Neural-network predictions for materials that may not exist.

With ML-r²SCAN+U+rVV10, we obtain for V2OI7 [Cm] a m$_{e}$* of 3 m0.
Calculations on Sr2TiGeO6 [P4/mmm] with ML-r²SCAN+rVV10 yield a m$_{e}$* of 0.6 m0.
With ML-r²SCAN+rVV10, we obtain for cubic CuAcFr$_{2}$Cl$_{6}$ [No. 225] a m$_{e}$* of 0.4 m0.
Calculations on monoclinic TaSmSr$_{2}$Si$_{2}$O$_{10}$ [No. 14] with ML-r²SCAN yield a m$_{e}$* of 4 m0.
With ML-r²SCAN+rVV10, we obtain for monoclinic CePbRb$_{2}$Se$_{4}$ [No. 10] a m$_{e}$* of 26 m0.
With ML-r²SCAN, we obtain for Cd3PdO2(BO3)2 [P1] a m$_{e}$* of 4 m0.
With ML-r²SCAN+U, we obtain for monoclinic CrNi$_{2}$SbO$_{6}$ [No. 8] a m$_{e}$* of 0.7 m0.
Calculations on tetragonal Ga$_{2}$BaTe$_{4}$ [No. 87] with ML-r²SCAN+rVV10 yield a m$_{e}$* of 0.3 m0.
Calculations on monoclinic Ba$_{4}$Sb$_{3}$O$_{10}$ [No. 8] with ML-r²SCAN yield a m$_{e}$* of 0.7 m0.
With ML-r²SCAN+rVV10, we obtain for monoclinic SrLiI$_{3}$ [No. 11] a m$_{e}$* of 0.7 m0.
With ML-r²SCAN+U, we obtain for CrMoO6 [P21/m] a m$_{e}$* of 2.4 m0.
With ML-r²SCAN, we obtain for tetragonal FeGa$_{3}$ScYO$_{9}$ [No. 137] a m$_{e}$* of 22 m0.
Calculations on monoclinic Rb$_{2}$H$_{2}$Se [No. 15] with ML-r²SCAN+rVV10 yield a m$_{e}$* of 0.6 m0.
With ML-r²SCAN, we obtain for rhombohedral CaBa$_{2}$B$_{6}$O$_{12}$ [No. 167] a m$_{e}$* of 0.6 m0.
Calculations on SrCuO2 [C2/m] with ML-r²SCAN yield a m$_{e}$* of 5 m0.
With ML-r²SCAN, we obtain for FrGaSi15As10H4 [P212121] a m$_{e}$* of 0.6 m0.
With ML-r²SCAN+U, we obtain for NaYMnWO6 [P21] a m$_{e}$* of 9 m0.
Calculations on orthorhombic AuCu$_{4}$Zr$_{4}$Li$_{3}$Se$_{12}$ [No. 43] with ML-r²SCAN yield a m$_{e}$* of 1.0 m0.
With ML-r²SCAN+rVV10, we obtain for monoclinic FrSbS$_{2}$ [No. 15] a m$_{e}$* of 0.8 m0.
Calculations on Tm2Hf2O5Te2 [I4/mmm] with ML-r²SCAN+rVV10 yield a m$_{e}$* of 0.8 m0.
Calculations on triclinic H$_{6}$C$_{13}$S$_{3}$N$_{4}$F$_{9}$ [No. 2] with ML-r²SCAN+rVV10 yield a m$_{e}$* of 6 m0.
With ML-r²SCAN+rVV10, we obtain for monoclinic Y$_{6}$GeAs$_{4}$S$_{16}$ [No. 9] a m$_{e}$* of 1.5 m0.
With ML-r²SCAN+rVV10, we obtain for triclinic C$_{12}$H$_{12}$N$_{2}$O$_{5}$ [No. 2] a m$_{e}$* of 8 m0.
With ML-r²SCAN, we obtain for SnGeSe4 [P4122] a m$_{e}$* of 0.24 m0.